These calculated values have been blurred a little, so none is exact

crystal, symmetry, system, functional, remark, result
hcp ruthenium, -, Ti–vacancy pair moving on the Ru sublattice, approximate r²SCAN, -, three-dimensional migration energy 2.89 eV
HZO, Pc, "Sr-La pair (Sr_Hf–La_Hf), compositionally ordered alloy", approximate HSE06, the host may rearrange around La_Hf–Sr_Hf(+2); the host may rearrange around La_Hf–Sr_Hf(+1), charge-state transition level (+2/+1) referenced to the VBM 0.37 eV
monoclinic HfO2, P21/c, Zr on Hf's site next to a vacancy of O, approximate HSE06, -, complex binding energy for Zr_Hf^{×} + V_O^{••} → (Zr_Hf–V_O)^{••} (positive if bound) 0.02 eV
diamond cubic silicon, Fd-3m, Te-Sb pair (Te_Si–Sb_Si), approximate HSE06, -, complex binding energy for Sb_Si^{•} + Te_Si^{•} → (Sb_Si–Te_Si)^{••} (positive if bound) -0.5 eV
fluorite-type calcium fluoride, -, "Ga interstitial migration, 3+ charge state", approximate HSE06, "r2SCAN's barrier changed by -0.60 eV from the smaller supercell to the larger, so it may not be converged in the cell's size", three-dimensional migration energy 1.87 eV
2H-WS2, P63/mmc, N on S's site next to Ta on W's site, approximate HSE06, -, charge-state transition level (−1/−2) referenced to the VBM 0.9 eV
alpha-quartz SiO2, P3221, F on O's site next to a vacancy of O, approximate HSE06, -, charge-state transition level (0/−1) referenced to the VBM 5.26 eV
Si2N2O, Cmc21, B on Si's site next to interstitial H, approximate HSE06, -, complex binding energy for neutral pair from neutral constituents (positive if bound) 4.8 eV
zincite (zinc oxide), -, vacancy-Si pair (V_Zn–Si_Zn), approximate HSE06, -, complex binding energy for Si_Zn^{••} + V_Zn′′ → (Si_Zn–V_Zn)^{×} (positive if bound) 2.41 eV
SrTiO3, I4/mcm, "Au migration by the interstitial mechanism, tetragonal, charge +1", approximate HSE06, -, three-dimensional migration energy 2.07 eV
hexagonal boron nitride, -, "Ca interstitial migration, 2+ charge state", approximate HSE06, -, migration barrier in the (0 0 1) plane 0.55 eV
LaAlO3, R-3c, "F migration by the interstitial mechanism, rhombohedral, charge +1", approximate r²SCAN, "r2SCAN's barrier changed by +0.34 eV from the smaller supercell to the larger, so it may not be converged in the cell's size; At the highest saddle the closed shell isn't the lowest electronic state", migration barrier in the (0 0 1) plane 2.17 eV
wurtzite GaN, P63mc, F on N's site next to interstitial F, approximate HSE06, F_i can rearrange into a lower defect, complex binding energy for neutral pair from neutral constituents (positive if bound) 4.18 eV
fcc rhodium, -, Pd–vacancy pair moving on the Rh sublattice, approximate r²SCAN, -, three-dimensional migration energy 2.33 eV
rock-salt magnesium oxide, -, vacancy-Ga pair (V_O–Ga_Mg), approximate HSE06, -, charge-state transition level (0/−1) under the CBM 0.79 eV
zinc-blende gallium arsenide, F-43m, vacancy-C pair (V_Ga–C_As), approximate HSE06, C_As–v_Ga can rearrange into a lower defect, charge-state transition level (−2/−3) referenced to the VBM 0.85 eV
hafnon (hafnium silicate), -, vacancy-Si pair (V_O–Si_Hf), approximate HSE06, -, complex binding energy for Si_Hf^{×} + V_O^{×} → (Si_Hf–V_O)^{×} (positive if bound) 0.59 eV
β-gallium oxide, -, O-O pair (O_i–O_i), approximate HSE06, -, charge-state transition level (+2/0) under the CBM 2.74 eV
tetragonal rutile tin dioxide, -, N-Ga pair (N_O–Ga_Sn), approximate HSE06, -, complex binding energy for neutral pair from neutral constituents (positive if bound) 0.31 eV
α-quartz germanium dioxide, P3121, F-Al pair (F_O–Al_Ge), approximate HSE06, -, complex binding energy for neutral pair from neutral constituents (positive if bound) 4.85 eV
wurtzite AlN, P63mc, C on N's site next to Mg on Al's site, approximate HSE06, C_N–Mg_Al(+4) can rearrange into a lower defect; C_N–Mg_Al(+4) may not be converged, charge-state transition level (+4/0) referenced to the VBM 0.68 eV
theta-alumina, -, Si-Ga pair (Si_Al–Ga_Al), approximate HSE06, -, charge-state transition level (+1/−1) referenced to the VBM 6.01 eV
In2O3, Ia-3, "Ni migration by the interstitial mechanism, bixbyite, charge +2, unpaired electrons: 2", approximate r²SCAN, -, three-dimensional migration energy 1.39 eV
monoclinic ZrO2, P21/c, La on Zr's site next to a vacancy of O, approximate HSE06, the host may rearrange around La_Zr(+2), complex binding energy for Fermi level at the host's own trapped hole's level (positive if bound) 0.27 eV
InGaZnO4, P2/m, "Sn on In's site next to Zn on Ga's site, an ordered alloy", approximate HSE06, -, charge-state transition level (+1/0) referenced to the VBM -0.05 eV
diamond-cubic carbon, -, "Zn interstitial migration, 2+ charge state", approximate HSE06, -, three-dimensional migration energy 0.92 eV
anatase titanium dioxide, -, vacancy-Mg pair (V_O–Mg_Ti), approximate HSE06, Mg_Ti–v_O(+2) is lower with its parts further apart; the host may rearrange around Mg_Ti–v_O(+2); the host may rearrange around Mg_Ti(+2), complex binding energy for Fermi level at the host's own trapped hole's level (positive if bound) -0.08 eV
zirconium silicate, I41/amd, Y dopant on a Zr site, approximate HSE06, -, charge-state transition level (+1/0) under the CBM 7.25 eV
2H-molybdenum disulfide, -, vacancy-Se pair (V_Mo–Se_S), approximate HSE06, Se_S–v_Mo(-3) may not be converged; v_Mo(-3) may not be converged, complex binding energy for Se_S^{×} + V_Mo′′′ → (Se_S–V_Mo)′′′ (positive if bound) -0.2 eV
4H-silicon carbide, -, "Cl interstitial migration, 1- charge state", approximate HSE06, -, migration barrier in the (0 0 1) plane 1.45 eV
zinc-blende GaSb, F-43m, Te on Sb's site next to a vacancy of Ga, approximate HSE06, -, complex binding energy for Te_Sb^{•} + V_Ga′′′ → (Te_Sb–V_Ga)′′ (positive if bound) 0.73 eV
cubic boron arsenide, -, Si-Be pair (Si_As–Be_B), approximate HSE06, -, complex binding energy for Be_B′ + Si_As′ + 2 h⁺ → (Be_B–Si_As)^{×} (positive if bound) 0.1 eV